Machine-learning estimates, not calculations

- tetragonal BaTiO<sub>3</sub>(210)/cubic ScNiBi(110) interface: estimated r²SCAN+rVV10 work of separation W<sub>sep</sub> 1.6 J/m²
- Fm-3m Al(100) on P63/mmc C(0001): estimated r²SCAN+rVV10 work of separation W<sub>sep</sub> 0.29 J/m²
- β-Mn-type Mo<sub>3</sub>Al<sub>2</sub>C(100)/cubic Ir(100) interface: estimated r²SCAN+rVV10 work of separation W<sub>sep</sub> 5.24 J/m²
- B2 TiTc(111)/cubic ZnS(110) interface: estimated r²SCAN+rVV10 (remark: this method failed a lab check: work of separation) work of separation W<sub>sep</sub> 2.29 J/m²
- cubic YIr<sub>2</sub>(110)/rhombohedral Ti<sub>5</sub>Al<sub>2</sub>C<sub>3</sub>(0001) interface: estimated r²SCAN+rVV10 work of separation W<sub>sep</sub> 4.8 J/m²
- P63/mmc Ru2B3(10-10) on Fm-3m Fe3Al(110): estimated r²SCAN+rVV10 work of separation W<sub>sep</sub> 4.78 J/m²
- R-3c LaCuO3(01-12) on I-4 Cu2ZnSnS4(001): estimated r²SCAN+rVV10 (remark: this method failed a lab check: work of separation) work of separation W<sub>sep</sub> 2.05 J/m²
- tetragonal PdS(101)/cubic Mg<sub>2</sub>Ge(110) interface: estimated r²SCAN+rVV10 work of separation W<sub>sep</sub> 1.68 J/m²
- orthorhombic Ir<sub>2</sub>Si(010)/cubic GaSb(110) interface: estimated r²SCAN+rVV10 (remark: this method failed a lab check: work of separation) work of separation W<sub>sep</sub> 2.26 J/m²
- cubic CoSi<sub>2</sub>(111)/CrB-type TaB(010) interface: estimated r²SCAN+rVV10 work of separation W<sub>sep</sub> 4.65 J/m²
- Ca(001)/B-terminated rhombohedral MoB2-type MoB<sub>2</sub>(0001): estimated r²SCAN+rVV10 (remark: this method has passed no lab check, and failed one on pairs that react) work of separation W<sub>sep</sub> 2.96 J/m²
- Pm-3m Ti3AlN(110) on P42/mnm Bi2MgO6(110): estimated r²SCAN+rVV10 (remark: this method failed a lab check: work of separation) work of separation W<sub>sep</sub> 9.3 J/m²
- cubic FeNi<sub>3</sub>(111)/orthorhombic HfSi<sub>2</sub>(010) interface: estimated r²SCAN+rVV10 work of separation W<sub>sep</sub> 4.73 J/m²
- Pnma SrRuO3(010) on Fm-3m Na2O(110): estimated r²SCAN+rVV10 (remark: this method failed a lab check: work of separation) work of separation W<sub>sep</sub> 1.78 J/m²
- P6322 BaAl2O4(0001) on F-43m GaSb(100): estimated r²SCAN+rVV10 work of separation W<sub>sep</sub> 0.81 J/m²
- hexagonal LaGa<sub>2</sub>(0001)/cubic ZnS(111)A interface: estimated r²SCAN+rVV10 (remark: this method failed a lab check: work of separation) work of separation W<sub>sep</sub> 1.71 J/m²
- tetragonal CuAlSe<sub>2</sub>(110)/rhombohedral TiNb<sub>3</sub>O<sub>6</sub>(10-11) interface: estimated r²SCAN+rVV10 work of separation W<sub>sep</sub> 1.23 J/m²
- rhombohedral Ti<sub>2</sub>O<sub>3</sub>(11-20)/hexagonal PrBr<sub>3</sub>(11-20) interface: estimated r²SCAN+rVV10 (remark: this method failed a lab check: work of separation) work of separation W<sub>sep</sub> 0.51 J/m²
- hexagonal WN(10-10)/orthorhombic YCuS<sub>2</sub>(100) interface: estimated r²SCAN+rVV10 (remark: this method failed a lab check: work of separation) work of separation W<sub>sep</sub> 0.42 J/m²
- Fm-3m NiSi2(110) on R-3m B6As(01-12): estimated r²SCAN+rVV10 (remark: this method failed a lab check: work of separation) work of separation W<sub>sep</sub> 2.37 J/m²
- orthorhombic SrZrO<sub>3</sub>(001)/tetragonal Cu<sub>2</sub>ZnGeSe<sub>4</sub>(001) interface: estimated r²SCAN+rVV10 work of separation W<sub>sep</sub> 0.7 J/m²
- A15 Nb<sub>3</sub>Au(110)/hexagonal Mn<sub>5</sub>Ge<sub>3</sub>(10-10) interface: estimated r²SCAN+rVV10 work of separation W<sub>sep</sub> 3.95 J/m²
- tetragonal TaO<sub>2</sub>(100)/hexagonal La(0001) interface: estimated r²SCAN+rVV10 work of separation W<sub>sep</sub> 1.77 J/m²
- L10 MnPt(101)/tetragonal SnO<sub>2</sub>(101) interface: estimated r²SCAN+rVV10 (remark: this method failed a lab check: work of separation) work of separation W<sub>sep</sub> 2.47 J/m²